{"compound": "CsRbZnSn", "space_group": "P21/m", "method": "ML-r²SCAN", "hole effective mass m_h* [m₀]": 1.48}
{"compound": "Sb(BO₃)(TeO₃)", "space_group": "P3", "method": "ML-r2SCAN+rVV10", "hole effective mass m_h* [m₀]": 1.95}
{"compound": "LiScTe₂", "space_group": "R32", "method": "ML-r2SCAN+rVV10", "hole effective mass m_h* [m₀]": 0.37}
{"compound": "Rb₂Cd₃H₂Br₉Cl₈", "space_group": "Aea2", "method": "ML-r2SCAN+rVV10", "hole effective mass m_h* [m₀]": 5.9}
{"compound": "Ag2ZnMnO4", "space_group": "C2", "method": "ML-r2SCAN+U", "hole effective mass m_h* [m₀]": 1.83}
{"compound": "FrAs₄O₆F", "space_group": "P6/mmm", "method": "ML-r2SCAN+rVV10", "hole effective mass m_h* [m₀]": 1.71}
{"compound": "Cs3MnCu3SbAt8Cl6", "space_group": "P-421m", "method": "ML-r2SCAN+U+rVV10", "hole effective mass m_h* [m₀]": 2.13}
{"compound": "CH₅PoOBr₃", "space_group": "P1", "method": "ML-r2SCAN+rVV10", "hole effective mass m_h* [m₀]": 1.33}
{"compound": "Ba2SrCaSe4", "space_group": "P2/m", "method": "ML-r2SCAN+rVV10", "hole effective mass m_h* [m₀]": 0.81}
{"compound": "Na₅LuW₄O₁₆", "space_group": "I4₁/a", "method": "ML-r²SCAN", "hole effective mass m_h* [m₀]": 14.2}
{"compound": "Tl2CaVH6", "space_group": "P-1", "method": "ML-r2SCAN+U", "hole effective mass m_h* [m₀]": 4.3}
{"compound": "CaCoTaO5", "space_group": "C2/c", "method": "ML-r2SCAN+U", "hole effective mass m_h* [m₀]": 4.3}
{"compound": "BaCu₂Se₃O₁₂", "space_group": "P3̄m1", "method": "ML-r²SCAN", "hole effective mass m_h* [m₀]": 6.0}
{"compound": "CsK₂TlBr₄", "space_group": "Cc", "method": "ML-r2SCAN+rVV10", "hole effective mass m_h* [m₀]": 4.1}
{"compound": "Mg20H16Br2CuAs8S2", "space_group": "P-1", "method": "ML-r2SCAN+rVV10", "hole effective mass m_h* [m₀]": 2.43}
{"compound": "Na₂LiI₃", "space_group": "Immm", "method": "ML-r2SCAN+rVV10", "hole effective mass m_h* [m₀]": 1.42}
{"compound": "Li₇AgRh₂F₁₄", "space_group": "F4̄3m", "method": "ML-r²SCAN", "hole effective mass m_h* [m₀]": 24.5}
{"compound": "As₂Se₇", "space_group": "P2₁/c", "method": "ML-r2SCAN+rVV10", "hole effective mass m_h* [m₀]": 1.70}
{"compound": "Y₂Mg₂O₅", "space_group": "R32", "method": "ML-r²SCAN", "hole effective mass m_h* [m₀]": 1.99}
{"compound": "NaTlMgF6", "space_group": "P42nm", "method": "ML-r²SCAN", "hole effective mass m_h* [m₀]": 5.4}
{"compound": "Sr2O3", "space_group": "P-1", "method": "ML-r2SCAN+U", "hole effective mass m_h* [m₀]": 5.1}
{"compound": "C₁₂H₁₂BiI₃N₂", "space_group": "P1̄", "method": "ML-r2SCAN+rVV10", "hole effective mass m_h* [m₀]": 3.4}
{"compound": "Sn₂Nb₂O₇ pyrochlore", "method": "ML-r²SCAN", "hole effective mass m_h* [m₀]": 2.56}
{"compound": "SrCoSi₂O₆", "space_group": "Pmma", "method": "ML-r2SCAN+U", "hole effective mass m_h* [m₀]": 17.5}